# Estimates from a network trained on simulations for real and hypothetical materials (not first-principles results)

Calculations on a (11-20) slab of OsCa<sub>2</sub>O<sub>4</sub> (P-3m1, No. 164) with ML-r²SCAN yield a valence band maximum below the vacuum level of 3.22 eV.
With ML-r²SCAN, we obtain for a (11-1) slab of Sc<sub>3</sub>DySbAs<sub>3</sub>O<sub>16</sub> (P1, No. 1) (remark: 4f levels left out) a valence band maximum below the vacuum level of 7.28 eV.
Calculations on a (001) slab of AcLiOS (P4/nmm, No. 129) with ML-r²SCAN yield a valence band maximum below the vacuum level of 4.88 eV.
Calculations on a (001) slab of Co<sub>4</sub>Se<sub>3</sub>SBrCl<sub>3</sub> (Pmmn, No. 59) with ML-r2SCAN+rVV10 yield a valence band maximum below the vacuum level of 6.07 eV.
With ML-r2SCAN+rVV10, we obtain for a (110) slab of Be<sub>3</sub>TeS<sub>2</sub> (Cmc2<sub>1</sub>, No. 36) a valence band maximum below the vacuum level of 6.31 eV.
Calculations on a (110) slab of KYS<sub>2</sub>O<sub>6</sub> (Pa-3, No. 205) with ML-r²SCAN yield a valence band maximum below the vacuum level of 6.08 eV.
Calculations on a (12-32) slab of Cu<sub>2</sub>MnLa<sub>4</sub>SrO<sub>11</sub> (R3m, No. 160) with ML-r2SCAN+U yield a valence band maximum below the vacuum level of 4.94 eV.
With ML-r2SCAN+U, we obtain for a (001) slab of NiAgPO<sub>4</sub> (Imma, No. 74) a valence band maximum below the vacuum level of 6.14 eV.